Estimated by a model fitted to DFT

compound & functional & remark & interface separation energy [J m-2] \\
\hline
Cmcm ScGe(111) on R-3m Ca2PI(10-14) & ML-r2SCAN+rVV10 & this method failed a lab check: work of separation & 0.9 \\